Estimates, from a fitted model

# ML-estimated bulk modulus [GPa]; ML-estimated volume per atom V₀ [Å³]
Ca$_{0.22}$W$_{0.78}$B$_2$: 271 9.50
BiCrO$_4$: 79 13.92
Ba$_6$Yb$_2$Ti$_4$S$_{17}$: 63 24.0
beryllium phosphide: 98 12.79
ScH$_4$PtN$_2$F$_5$: 36.6 10.87
In$_3$Se$_4$: 39.4 25.9
YbVS$_4$: 55 21.2
HgSe$_{0.8}$S$_{0.2}$: 55 27.3